Properties predicted by machine learning for real and hypothetical materials (not simulated directly)

crystal & space group & functional & elastic constant C44 [GPa] \\
\hline
tetragonal Ga2 Ru1 Sr1 & #129 & ML-r2SCAN+rVV10 & 19 \\
monoclinic Ba1 O6 Sr2 U1 & #14 & ML-r²SCAN & 42 \\